Values estimated by a neural network for real and hypothetical materials (not calculations).

ML-r2SCAN run on LaMg3In2PRh4 (space group P1) finished: interband ε2 (5 eV) = 7.19
ML-r2SCAN run on Mg5Zn4B (space group P4/mmm) finished: interband ε2 (5 eV) = 1.82
ML-r2SCAN run on NdVSi3 (space group I4mm) finished: interband ε2 (5 eV) = 13.1
ML-r2SCAN run on VIrGe (space group I4132) finished: interband ε2 (5 eV) = 11.1
ML-r2SCAN run on YHfTc4 (space group F222) finished: interband ε2 (5 eV) = 10.7
ML-r2SCAN run on SrLaMg2Al4Rh2 (space group P-1) finished: interband ε2 (5 eV) = 5.79
ML-r2SCAN run on BaPt2Al (space group Pnma) finished: interband ε2 (5 eV) = 5.02
ML-r2SCAN run on Y3PtZn3As2 (space group P-62m) finished: interband ε2 (5 eV) = 8.9
ML-r2SCAN run on Sc3MgN (space group Cm) finished: interband ε2 (5 eV) = 6.28
ML-r2SCAN run on La2Ni4Ga3Sn (space group P-4m2) finished: interband ε2 (5 eV) = 7.51
ML-r2SCAN run on Y3TeSe3 (space group I4132) finished: interband ε2 (5 eV) = 7.91
ML-r2SCAN run on La2GaAg (space group Pnma) finished: interband ε2 (5 eV) = 6.17
ML-r2SCAN run on Pt7ZnSr2P2 (space group I4/mmm) finished: interband ε2 (5 eV) = 5.45
ML-r2SCAN run on Bi4AuZn (space group P21/m) finished: interband ε2 (5 eV) = 4.50
ML-r2SCAN run on Sr8Nb3SnF2 (space group P3m1) finished: interband ε2 (5 eV) = 3.22
ML-r2SCAN+rVV10 run on Mn2VS4 (space group P21/m) finished: interband ε2 (5 eV) = 6.50
ML-r2SCAN run on Mo3AgAl3As2 (space group P-62m) finished: interband ε2 (5 eV) = 14.3
ML-r2SCAN run on Zn8Ga8Ag7Pt21 (space group Imm2) finished: interband ε2 (5 eV) = 6.47
ML-r2SCAN run on ScZrN2 (space group P4/nmm) finished: interband ε2 (5 eV) = 6.13
ML-r2SCAN run on La8IAg2 (space group C2/m) finished: interband ε2 (5 eV) = 4.18
ML-r2SCAN run on Ba2AlPd2 (space group C2/m) finished: interband ε2 (5 eV) = 3.73
ML-r2SCAN run on TcIrAl3 (space group I4mm) finished: interband ε2 (5 eV) = 11.3
ML-r2SCAN run on Zr2Cu4AgHg3 (space group P-4m2) finished: interband ε2 (5 eV) = 8.04
ML-r2SCAN run on Sr2Pd4AuGe3 (space group P-4m2) finished: interband ε2 (5 eV) = 5.44